Surrogate-model predictions (not simulated directly)

[ML-r²SCAN+rVV10] TiSeTe (P3m1): ρ × λ (best axis) = 32 ×10⁻¹⁶ Ω m²
[ML-r2SCAN] Ca2Si3Ge3Pd2 (I4mm): ρ × λ (best axis) = 14 ×10⁻¹⁶ Ω m²